Estimated by a model fitted to DFT

Ag(111) covered by NiSi2(111) | ML-predicted r2SCAN+rVV10 | work of separation 2.02 J/m²
orthorhombic perovskite-structured YAlO3(100) covered by Al3Sc(111) | ML-predicted r2SCAN+rVV10 (remark: this method failed a lab check: a work of adhesion's change between two substrates) | work of separation 1.47 J/m²
Ba5Ta4O15(0001) covered by Cu3Al(001) | ML-predicted r2SCAN+rVV10 (remark: this method failed a lab check: work of separation) | work of separation 0.51 J/m²
hexagonal Co(10-11) covered by NbAu2(11-20) | ML-predicted r2SCAN+rVV10 | work of separation 4 J/m²
β-W(110) covered by TiGa3(101) | ML-predicted r2SCAN+rVV10 | work of separation 4.99 J/m²
Mg2Sn(110) covered by WN(0001) | ML-predicted r2SCAN+rVV10 (remark: this method failed a lab check: work of separation) | work of separation 2.89 J/m²
ThCu2P2(10-11) covered by CuS(0001) | ML-predicted r2SCAN+rVV10 (remark: this method failed a lab check: work of separation) | work of separation 1.38 J/m²
Ba2PbO4(110) covered by Li3Sb(110) | ML-predicted r2SCAN+rVV10 | work of separation 1.68 J/m²
Cu2CdGeTe4(001) covered by LaPd3(100) | ML-predicted r2SCAN+rVV10 (remark: this method failed a lab check: work of separation) | work of separation 2.06 J/m²
Ccce AuSn4(010) on Fm-3m Yb(111) | ML-predicted r2SCAN+rVV10 | work of separation 1.99 J/m²
GeAsSe(001) covered by Mo3Ga(110) | ML-predicted r2SCAN+rVV10 (remark: this method failed a lab check: work of separation) | work of separation 2.59 J/m²
PdAs2(110) covered by Nb2Se3(10-1) | ML-predicted r2SCAN+rVV10 | work of separation 0.63 J/m²
Li(111) covered by NiSi2(111) | ML-predicted r2SCAN+rVV10 | work of separation 2.23 J/m²
ScPtSb(110) covered by InS(010) | ML-predicted r2SCAN+rVV10 | work of separation 1.23 J/m²
cubic HfO2(111) covered by CaSO4(001) | ML-predicted r2SCAN+rVV10 | work of separation 0.79 J/m²
Tl2PtCl6(111) covered by SrMg2N2(0001) | ML-predicted r2SCAN+rVV10 | work of separation 0.92 J/m²